KPd2Se3 [Cc], Pd on the K site (Pd_K); ML-HSE06 (remark: further charges may be stable); transition level above valence band (+1/0): 0.3 eV
Cd2Te3Zn [Cc], Li on the Zn site (Li_Zn); ML-r2SCAN+rVV10 with HSE06 band edges (remark: further charges may be stable); transition level above valence band (0/-1): 0.0 eV
InxGa1−xAs (x = 0.4375)/InxAl1−xAs (x = 0.4375), coherently strained to (001)-oriented InP; ML-HSE06+SOC (remark: this method failed a lab check); hole barrier from the first layer into the second: 0.3 eV
F12KLu3Mg [C222_1]; ML-r2SCAN; electronic permittivity: 2.2
Ag2CuF4 [Cmmm]; ML-r2SCAN; bulk modulus: 50 GPa
I-42d CuAlS2(101) on Ima2 Ba2In2O5(100); ML-r2SCAN+rVV10 with HSE06 band edges; valence offset (film less substrate): 0.3 eV
Cs2F6FeNa [Fm-3m], (100)-oriented surface; ML-r2SCAN+rVV10; surface energy: 0.5 J/m²
Ba2SrAs4 [Fdd2], Si on As's site; ML-HSE06 (remark: further charges may be stable); transition level above valence band (+1/0): 0.3 eV
LiGaS2 [I4/m]; ML-r2SCAN+rVV10, quasi-harmonic to first order; mean linear thermal expansion at 300 K by r2SCAN: 13 10⁻⁶/K
BeSb2Sn [I-42d], native Sn interstitial (Sn_i), at the defect's most favorable μ limit; ML-r2SCAN+rVV10 with HSE06 band edges (remark: further charges may be stable); formation energy with Fermi level in mid gap: 3.2 eV
Ca0.6Hf0.4O1.4/GaN; ML-r2SCAN with hybrid band edges (remark: a learned potential made the glass; this method failed a lab check); electron barrier: 1.6 eV
CoO48W12Y11 [Cm]; ML-r2SCAN+U; shear modulus: 74 GPa